Estimates, from a fitted model

Columns: ML-estimated rigidity modulus [GPa]; ML-estimated volume per atom [Å³ per atom]
Pd3Se = 32 15.7
ZnTe0.8S0.2 = 25 26
AlB3 = 120 8.8
As1 Cr2 Nb1 O8 = 80 11.2
monoclinic Br4 Te1 (space group C2/c) = 5.7 35
Li1.7Na0.3Se = 24 19.0
NaCo0.995Cr0.005SiO4 = 45 11.4
tetragonal GeS0.05O1.95 (space group P4_12_12) = 28 14.0